# Learned estimates of DFT results for possibly hypothetical materials

We ran ML-r²SCAN+rVV10 on rhombohedral Bi3Sb4Zn in R3m, #160 and found that its estimated band-gap energy (incl. SOC) is 0.0 eV.